Machine-learning estimates for real and hypothetical materials

| compound | functional | remark | valence offset (film less substrate) [eV] |
|---|---|---|---|
| rhombohedral NdAlO3(10-14) covered by cubic OsSi(100) | ML-r2SCAN+rVV10 with HSE06 band edges | 4f levels left out | 3.69 |
| cuprite Cu2O(111) covered by trigonal Sm2O2S(0001) | ML-r2SCAN+rVV10 with HSE06 band edges | 4f levels left out | -1.13 |
| hexagonal MoTe2(0001) covered by trigonal SrGeTeO6(0001) | ML-r2SCAN+rVV10 with HSE06 band edges | - | -1.01 |
| cubic BeSe(111)A covered by monoclinic V2O5(001) | ML-r2SCAN+rVV10 with HSE06 band edges | - | -2.10 |
| cubic Si(110) covered by monoclinic SrAl4O7(110) | ML-r2SCAN+rVV10 with HSE06 band edges | - | -3.77 |
| R-3m LiCoO2(10-14) on P-62m CaAgAs(10-10) | ML-r2SCAN+rVV10 with HSE06 band edges | - | -2.75 |
| cubic AlSb(100) covered by cubic GeTe(100) | ML-r2SCAN+rVV10 with HSE06 band edges | - | 0.46 |
| P-3m1 SrMg2N2(10-11) on I41/a SrAu2O4(110) | ML-r2SCAN+rVV10 with HSE06 band edges | - | 1.30 |
| orthorhombic Ta3N5(110) covered by M'-GdTaO4(010) | ML-r2SCAN+rVV10 with HSE06 band edges | 4f levels left out | -2.71 |
| orthorhombic Sr2Ta2O7(010) covered by cubic C(100), coincidence cell 2 | ML-r2SCAN+rVV10 with HSE06 band edges | - | 2.31 |
| cubic Ca3SnO(110) covered by cubic Si(100) | ML-r2SCAN+rVV10 with HSE06 band edges | - | -0.76 |
| orthorhombic GeF2(011) covered by rhombohedral Bi2Te2Se(0001) | ML-r2SCAN+rVV10 with HSE06 band edges | - | 1.73 |